Estimates, from a fitted model

For each compound: ML-estimated highest Γ-point phonon frequency [cm⁻¹]; ML-estimated enthalpy of formation ΔH_f [eV/at.]
ZnTl₂Cl₄ | 264 -1.23
Cu₀.₃Ag₀.₇Br | 139 -0.52
CdNa₄As₂ | 265 -0.48
OF | 1323 -0.08
TaKSi₃O₉ | 1161 -3.05
Mg2As1.93P0.07O7 (C2/m) | 1054 -2.18
Co₀.₅Zn₀.₅O₂ | 829 -0.98
NaY₀.₇₅Sc₀.₂₅S₂ | 309 -2.08
SeO | 676 -0.55
HfCa₄N₄ | 667 -1.32
ScAlSi | 396 -0.62
K₂NaIn₀.₉Ce₀.₁F₆ | 526 -3.07
Ga2Pt5 | 212 -0.48
CeRbNO | 716 -2.06
ClH₄BrO₄ | 3065 -0.32
LiNi2C3IO9 | 1583 -1.43